However they are worded, all statements below give machine-learned estimates of the named method's results, not calculations or measurements. Some random noise has been added.

We consider La₃In (relaxed from COD 1538828) on SiGe(110) with one antimony atom in place of a host Si atom at the interface (remark: an idealized interface), for which the surrogate r2SCAN meta-GGA interfacial segregation energy is -1.67 eV.
For the dopant segregation energy (positive if the dopant prefers the semiconductor interior to every interface site) of sodium at an interstitial site at the V₅Si₃/SiGe(110) interface (remark: an idealized interface), surrogate r2SCAN meta-GGA yields about -1.73 eV.
For the interface segregation energy for an interstitial scandium atom located at the Ge(001)/Sr boundary (remark: an idealized interface), the surrogate r2SCAN meta-GGA value is -2.78 eV.
The predicted binding energy (neutral defects, positive = bound) for the nickel–ruthenium complex (Ni_Si–Ruᵢ) in 3C-carborundum, using surrogate HSE06 hybrid DFT, is 3.3 eV.
What does surrogate r2SCAN meta-GGA give for the impurity-modified work of separation of the Cu(001)-on-baddeleyite-type HfO₂(1̄11) interface carrying 13.7 atoms/nm² of chlorine (remark: not checked against measurements)? about 0.21 J m-2.
The binding energy (positive if they attract) (between neutral defects) that surrogate HSE06 hybrid DFT assigns to the (Zr_Si–F_i) defect complex in Si2N2O (Cmc21, #36) is 1.7 eV.
Entry for the Sb_Ge–Cuᵢ pair in zinc-blende Si₀.₅Ge₀.₅ (alloy in an ordered configuration): surrogate HSE06 hybrid DFT E_b (isolated defects minus complex) for neutral defects = 0.2 eV.
